Estimated by a model fitted to DFT

Task: estimate the ML-r2SCAN+rVV10 result for orthorhombic LaRhO3(100) covered by hexagonal Hf(0001) (remark: this method failed a lab check: work of separation).
Answer: work of separation per unit area 6.4 J/m2

Q: What does ML-r2SCAN+rVV10 give for Fm-3m Ir(110) on I4mm BaSrTi2O6(110) [perovskite (100)] (remark: this method failed a lab check: work of separation)?
A: The work of separation per unit area is 2.1 J/m2.

Task: estimate the ML-r2SCAN+rVV10 result for trigonal Ti2O(0001) covered by hexagonal NiSb(10-10).
Answer: work of separation per unit area 3 J/m2

Q: What does ML-r2SCAN+rVV10 give for cubic NbRuSb(110) covered by trigonal Mg3Nb6O11(01-12)?
A: The work of separation per unit area is 2.2 J/m2.

Task: estimate the ML-r2SCAN+rVV10 result for Fd-3m C(111) on P-31m SrSb2O6(11-20).
Answer: work of separation per unit area 0.7 J/m2

Q: What does ML-r2SCAN+rVV10 give for cubic ScPd3(111) covered by cubic ScPt3(111)?
A: The work of separation per unit area is 4.2 J/m2.

Task: estimate the ML-r2SCAN+rVV10 result for CsCl-type TbMg(111) covered by face-centered cubic Pt(100).
Answer: work of separation per unit area 4.7 J/m2

Q: What does ML-r2SCAN+rVV10 give for cubic SrTiO3(100) covered by cubic LaTe(100) (remark: this method failed a lab check: work of separation)?
A: The work of separation per unit area is 1.2 J/m2.

Q: What does ML-r2SCAN+rVV10 give for tetragonal Ir3Si(101) covered by tetragonal Ti5Se4(100)?
A: The work of separation per unit area is 2.3 J/m2.

Q: What does ML-r2SCAN+rVV10 give for a film of Mg(0001) on ThO2(110) (remark: this method failed a lab check: a work of adhesion's change between two substrates)?
A: The interface separation energy is 0.8 J/m2.

Task: estimate the ML-r2SCAN+rVV10 result for orthorhombic CuSbS2(001) covered by hexagonal Co(10-11) (remark: this method failed a lab check: work of separation).
Answer: work of separation per unit area 2.4 J/m2

Task: estimate the ML-r2SCAN+rVV10 result for orthorhombic CaTiO3(001) covered by orthorhombic YAlO3(001).
Answer: work of separation per unit area 3.4 J/m2

Task: estimate the ML-r2SCAN+rVV10 result for cubic ThO2(111) covered by cubic YPd3(100) (remark: this method failed a lab check: work of separation).
Answer: work of separation per unit area 1.1 J/m2

Q: What does ML-r2SCAN+rVV10 give for GaSe(0001) [P63/mmc] covered by cubic LuS(100) (remark: this method failed a lab check: work of separation)?
A: The work of separation per unit area is 0.5 J/m2.

Task: estimate the ML-r2SCAN+rVV10 result for a film of CuAu(101) on HfSiO4(100) (remark: this method failed a lab check: a work of adhesion's change between two substrates).
Answer: interface separation energy 0.7 J/m2

Task: estimate the ML-r2SCAN+rVV10 result for face-centered cubic Al(111) covered by face-centered cubic Au(100).
Answer: work of separation per unit area 2.8 J/m2